Surrogate-model predictions

## m-HfO2, complex of nitrogen replacing an oxygen atom and tin at a hafnium site
estimated HSE06 results
pair binding energy at total charge -1: 0.3 eV

## 4H-SiC, nearest-neighbour configuration of Ti substituting for Si and substitutional In on the Si site
estimated HSE06 results
binding energy for In_Si(0) + Ti_Si(0) → In_Si–Ti_Si(0): 0.04 eV